| crystal | space group | system | functional | remark | result |
|---|---|---|---|---|---|
| tetragonal Zn2SnTe4 | I-42m, #121 | T = 300 K | ML-r2SCAN+rVV10 | - | monoisotopic lattice thermal conductivity 4.5 W m-1 K-1 |
| monolayer GaSe on Ni(111) | - | - | ML-r2SCAN+rVV10 with HSE06 band edges | this method failed a lab check | n-type SBH 0.86 eV |
| Cs5K5Cu2H4F8 | R-3m | - | ML-DFT-r2SCAN | - | effective mass (holes) 16.1 m_e |
| SrSi5O11 | P21/c | - | ML-r2SCANh | - | static dielectric constant κ 6.10 |
| rhombohedral Nb2Pt4ZnSn | R-3m, #166 | (10-10) surface plane | ML-DFT-r2SCAN | - | γ_surf 1.45 J/m2 |
| cubic Co3PtN | Pm-3m, #221 | neutral Co vacancy, Co-rich chemical potentials | ML-DFT-r2SCAN | - | formation energy E_f 0.92 eV |
| orthorhombic SrZnSi | Pnma, #62 | - | ML-DFT-r2SCAN | - | Drude plasma frequency 1.64 eV |
| Rh3Sn gate on a-HfO2, with 7 interfacial O atoms per nm² | - | - | ML-DFT-r2SCAN | a learned potential made the glass | work of adhesion Wad for rigid separation 2.40 J/m2 |
| monoclinic C12H17OS2 | P2_1, #4 | - | ML-r2SCAN+rVV10 | - | average electron effective mass 6.5 m_e |
| tetragonal ZrGe2Si2 | I4/mmm, #139 | (114) surface plane | ML-DFT-r2SCAN | - | vacuum work function 4.39 eV |
| Mn6Zn7InO7Se7 | P1 | - | ML-HSEsol | - | predicted energy gap 1.50 eV |
| monoclinic Ir3PdSi4 | Pm, #6 | - | ML-DFT-r2SCAN | - | rigidity modulus 98 GPa |
| amorphous Te0.52Bi0.4Y0.05Si0.03O1.78 | - | - | ML-DFT-r2SCAN | a learned potential made the glass | static relative permittivity εr 23.3 |
| silica(100) (rutile type) with a lead(111) overlayer | - | - | ML-r2SCAN+rVV10 with HSE06 band edges | - | n-type SBH 1.69 eV |
| Fm-3m Pt(111) on P21/c Bi2O3(10-1) | - | - | ML-r2SCAN+rVV10 with HSE06 band edges | this method failed a lab check | n-type SBH 1.66 eV |
| aluminum diboride (0001) on boron phosphate (100) | - | - | ML-r2SCAN+rVV10 with HSE06 band edges | this method failed a lab check | n-type SBH 3.06 eV |